# Output of a DFT surrogate for real and hypothetical materials

[ML-HSE06] strontium selenide (SrSe) (Fm-3m), (100) facet, from the bulk band edges: valence band maximum below the vacuum level = 5.05 eV
[ML-r²SCAN+rVV10] AgTbSe2(10-110) (R-3m), from the bulk band edges (remark: 4f levels left out): valence band maximum below the vacuum level = 5.32 eV
[ML-r²SCAN+rVV10] C18H8BrClF2O3 (P-1), (001) surface, from the bulk band edges: valence band maximum below the vacuum level = 5.71 eV
[ML-r2SCAN] La2CuSbO5 (Ima2), (100) surface, from the bulk band edges: valence band maximum below the vacuum level = 4.00 eV